Estimates only: a machine-learned model predicted what each named method would give, and no value below is a calculation or measurement. Some random noise has been added.

The value we adopt for the ML-predicted HSE06 complex binding energy (sum of the two neutral formation energies minus that of the neutral pair) of the Zr_i defect as a nearest neighbour of Au substituting for Y in bixbyite Y2O3 is 8.0 eV.
The ML-predicted HSE06 pair stabilization energy (energy saved by combining two neutral defects into a neutral complex) for the 1NN complex of F substituting for Si with the Nb-on-Si substitution in SiGe, ordered as zinc blende (the real alloy is random) is 1.8 eV.
Property: neutral-state binding energy; system: the first-neighbour pair formed by the Ni interstitial and an extra Ni atom between lattice sites in bulk hexagonal BN; ML-predicted HSE06 value: 2.10 eV.
As for the Al3Sc(111)-on-Ti-ended TiB2(0001) (aluminium diboride structure) interface carrying F at 1/3 monolayer coverage (remark: not checked against measurements), the interfacial work of separation with ML-predicted r2SCAN comes out at 1.4 J/m².
